Machine-learning estimates, not calculations

| Crystal | Functional | Remark | Ideal work of separation [J m⁻²] |
|---|---|---|---|
| Pnma GeSe(001) on Fm-3m Rb2S(110) | ML-predicted r2SCAN+rVV10 | - | 0.59 |
| Fm-3m Ir(100) on I-42d CuGaTe2(103) | ML-predicted r2SCAN+rVV10 | this method failed a lab check: work of separation | 2.95 |
| Fm-3m ZrC(100) on Fm-3m TaN(100) | ML-predicted r2SCAN+rVV10 | - | 1.93 |
| Os(0001) deposited on KMgF3(110) (cubic perovskite structure) | ML-predicted r2SCAN+rVV10 | this method failed a lab check: a work of adhesion's change between two substrates | 0.56 |
| PtGe(101)/PbF2(111) | ML-predicted r2SCAN+rVV10 | this method failed a lab check: work of separation | 0.57 |
| Rb2PtCl6(111)/BeSe(111)A | ML-predicted r2SCAN+rVV10 | - | 0.65 |
| TiAl(101)/monoclinic MoO2(010) | ML-predicted r2SCAN+rVV10 | - | 3.42 |
| Ti2AlC(0001)/zinc-blende BN(111)B | ML-predicted r2SCAN+rVV10 | this method failed a lab check: work of separation | 3.88 |
| Ru(10-10)/InI(010) | ML-predicted r2SCAN+rVV10 | this method failed a lab check: work of separation | 1.67 |
| ZrC(100)/Li2AgSb(100) | ML-predicted r2SCAN+rVV10 | this method failed a lab check: work of separation | 1.26 |
| I-42m Cu2ZnSiTe4(001) on P3121 Te(10-10) | ML-predicted r2SCAN+rVV10 | - | 0.4 |
| LaSe(100)/hexagonal BN(0001) | ML-predicted r2SCAN+rVV10 | this method failed a lab check: work of separation | 0.39 |
| InF3(01-12)/CuGaSe2(103) | ML-predicted r2SCAN+rVV10 | - | 0.82 |
| Pt3Te4(0001)/ZrB2(0001) | ML-predicted r2SCAN+rVV10 | - | 2.47 |
| ZnAl2Te4(100)/CaHBr(001) | ML-predicted r2SCAN+rVV10 | - | 0.14 |
| Ca3Ti2O7(100)/hexagonal GaN(11-20) | ML-predicted r2SCAN+rVV10 | - | 2.35 |